ScTa4Zn5 (space group P4/mmm, tetragonal) by ML-r²SCAN -> incompressibility 141 GPa